Machine-learning estimates, not calculations

formula & method & remark & work of separation [J m-2] \\
\hline
film of Ag$_2$SeO$_4$(011) on RbH(110) & estimated r2SCAN+rVV10 & - & 1.5 \\
film of NbRu(111) on Y$_2$Si$_2$O$_7$(110) & estimated r2SCAN+rVV10 & this method failed a lab check: work of separation & 1.77 \\
film of NdCd(110) on CdSnAs$_2$(110) & estimated r2SCAN+rVV10 & this method failed a lab check: work of separation & 1.61 \\
Fm-3m K2PtCl6(110) on Pn-3m SiC2N4(110) & estimated r2SCAN+rVV10 & - & 0.68 \\
film of RbAlF$_4$(001) on ZnAs$_2$(100) & estimated r2SCAN+rVV10 & - & 0.18 \\
film of Cu$_3$Al(001) on GaF$_3$(01-12) & estimated r2SCAN+rVV10 & this method failed a lab check: work of separation & 0.63 \\
CoAl(110)/NiGe(210) (MnP type) stack & estimated r2SCAN+rVV10 & this method has passed no lab check, and failed one on pairs that react & 2.79 \\
film of V$_5$Si$_3$(100) on NbGa$_3$(101) & estimated r2SCAN+rVV10 & - & 3.9 \\
Pm-3m RuAl(110) on Fm-3m PbF2(110) & estimated r2SCAN+rVV10 & this method failed a lab check: work of separation & 1.02 \\
film of Ta$_2$Si(211) on MgPd(110) & estimated r2SCAN+rVV10 & - & 3.07 \\
I4/mcm W5Si3(110) on P-6m2 MoP(0001) & estimated r2SCAN+rVV10 & - & 4.97 \\
film of Sb$_2$Te(0001) on SrTl(111) & estimated r2SCAN+rVV10 & - & 0.97 \\
film of PtCoO$_2$(0001) on SrCl$_2$(110) & estimated r2SCAN+rVV10 & this method failed a lab check: work of separation & 1.41 \\
film of Ti$_3$AlN(110) on SrV$_2$O$_6$(001) & estimated r2SCAN+rVV10 & this method failed a lab check: work of separation & 3.08 \\
film of Ir$_3$Si(101) on NbAs$_2$(10-1) & estimated r2SCAN+rVV10 & - & 2.62 \\
film of SrF$_2$(111) on Li$_2$Se(111) & estimated r2SCAN+rVV10 & - & 0.98 \\